Estimated by a model fitted to DFT

With ML-predicted r²SCAN+rVV10, we obtain for molybdenum monocarbide (10-10) grown on scandium vanadate (110) (remark: this method failed a lab check: work of separation) a work of separation of 0.74 J/m².
Calculations on Pm-3m LaPd3(100) on F-43m YPtSb(100) with ML-predicted r²SCAN+rVV10 (remark: this method failed a lab check: work of separation) yield a work of separation of 2.61 J/m².
With ML-predicted r²SCAN+rVV10, we obtain for vanadium(100) grown on lithium(110) a work of separation of 1.87 J/m².
Calculations on lithium hydride (100) grown on MgBe2N2(10-11) with ML-predicted r²SCAN+rVV10 yield a work of separation of 1.08 J/m².
With ML-predicted r²SCAN+rVV10, we obtain for P63/mmc Ta2AlC(0001) on Im-3m W(100) a work of separation of 5.71 J/m².
With ML-predicted r²SCAN+rVV10, we obtain for P-62m Pd2Ge(11-21) on P4/mmm PdHg(101) a work of separation of 2.51 J/m².
Calculations on magnesium diboride (10-11) grown on Co2FeAl(100) with ML-predicted r²SCAN+rVV10 yield a work of separation of 4.23 J/m².
With ML-predicted r²SCAN+rVV10, we obtain for YRh2(100) grown on antimony triiodide (10-11) (remark: this method failed a lab check: work of separation) a work of separation of 2.18 J/m².
With ML-predicted r²SCAN+rVV10, we obtain for zirconium(10-11) grown on nickel monoaluminide (110) a work of separation of 3.59 J/m².
With ML-predicted r²SCAN+rVV10, we obtain for gallium arsenide (110) grown on SrN6(113) a work of separation of 0.32 J/m².
Calculations on hafnium monosilicide (110) grown on LuIr2(100) with ML-predicted r²SCAN+rVV10 yield a work of separation of 3.97 J/m².
Calculations on C2/m TaAs2(20-1) on Pnma Cr3C(001) with ML-predicted r²SCAN+rVV10 yield a work of separation of 4.08 J/m².